Estimates for ideal, clean interfaces

Sr₂NBr(10-14) covered by Be(10-10) was studied in ML-r²SCAN+rVV10 (remark: this method failed a lab check: work of separation), where its ideal work of separation (W_sep) equals 1.36 J/m2.